ML estimates for known or invented materials:

## amorphous zinc indium magnesium silicon oxide (Zn0.51In0.22Mg0.17Si0.1O1.21)
ML-r2SCAN+rVV10 results
remark: a learned potential made the glass
mean coordination of the cations: 4.5

## amorphous titanium aluminum lanthanum oxide (Ti0.46Al0.36La0.18O1.73)
ML-r2SCAN+rVV10 results
remark: a learned potential made the glass
mean coordination of the cations: 5.6

## a-Al20.2Si19.4O42.9N17.5
ML-r2SCAN+rVV10 results
remark: a learned potential made the glass
mean coordination of the cations: 4.2

## amorphous Si71Al19Cr10 oxynitride with 44% N
ML-r2SCAN+rVV10 results
remark: a learned potential made the glass
mean coordination of the cations: 4.1

## amorphous hafnium yttrium oxide (Hf0.75Y0.25O1.875)
ML-r2SCAN+rVV10 results
remark: a learned potential made the glass
mean coordination of the cations: 6.5

## amorphous tantalum phosphorus silicon oxide (Ta0.63P0.28Si0.09O2.455)
ML-r2SCAN+rVV10 results
remark: a learned potential made the glass
mean coordination of the cations: 5.0

## a-Zn-Sn-Si-O (cation ratio Zn:Sn:Si = 83:12:5)
ML-r2SCAN+rVV10 results
remark: a learned potential made the glass
mean coordination of the cations: 4.4

## a-Ti-Si-Ba-O (cation ratio Ti:Si:Ba = 85:11:4)
ML-r2SCAN+rVV10 results
remark: a learned potential made the glass
mean coordination of the cations: 5.6

## amorphous Zn61Si30W9 oxide
ML-r2SCAN+rVV10 results
remark: a learned potential made the glass
mean coordination of the cations: 4.3

## a-In-Y-Sn-O (cation ratio In:Y:Sn = 82:10:8)
ML-r2SCAN+rVV10 results
remark: a learned potential made the glass
mean coordination of the cations: 5.7

## amorphous lanthanum hafnium bismuth oxide (La0.69Hf0.22Bi0.09O1.61)
ML-r2SCAN+rVV10 results
remark: a learned potential made the glass
mean coordination of the cations: 6.3

## a-IGZO (Ga:In:Zn = 54:42:4)
ML-r2SCAN+rVV10 results
remark: a learned potential made the glass
mean coordination of the cations: 5.0

## amorphous Si81Zr12Ba7 oxynitride with 47% N
ML-r2SCAN+rVV10 results
remark: a learned potential made the glass
mean coordination of the cations: 4.5

## amorphous In44Zn36Sn20 oxide
ML-r2SCAN+rVV10 results
remark: a learned potential made the glass
mean coordination of the cations: 5.2

## amorphous Hf57Zr23Al17B3 oxynitride with 8% N
ML-r2SCAN+rVV10 results
remark: a learned potential made the glass
mean coordination of the cations: 6.0

## a-(Al0.87B0.13)2O3
ML-r2SCAN+rVV10 results
remark: a learned potential made the glass
mean coordination of the cations: 4.4

## a-(La0.82B0.18)2O3
ML-r2SCAN+rVV10 results
remark: a learned potential made the glass
mean coordination of the cations: 6.1

## amorphous Co42Ti39Hf19 oxide
ML-r2SCAN+rVV10 results
remark: a learned potential made the glass
mean coordination of the cations: 5.5

## amorphous tellurium tungsten oxide (Te0.66W0.34O2.34)
ML-r2SCAN+rVV10 results
remark: a learned potential made the glass
mean coordination of the cations: 4.6

## amorphous lanthanum hafnium oxide (La0.74Hf0.26O1.63)
ML-r2SCAN+rVV10 results
remark: a learned potential made the glass
mean coordination of the cations: 6.5

## amorphous aluminum hafnium yttrium strontium oxide (Al0.5Hf0.34Y0.08Sr0.08O1.63)
ML-r2SCAN+rVV10 results
remark: a learned potential made the glass
mean coordination of the cations: 5.5

## amorphous In48Ga29Zn23 oxide
ML-r2SCAN+rVV10 results
remark: a learned potential made the glass
mean coordination of the cations: 5.0

## a-B30.2Ge10.6O44.4N14.8
ML-r2SCAN+rVV10 results
remark: a learned potential made the glass
mean coordination of the cations: 3.4

## amorphous tin tungsten titanium oxide (Sn0.54W0.32Ti0.14O2.32)
ML-r2SCAN+rVV10 results
remark: a learned potential made the glass
mean coordination of the cations: 5.5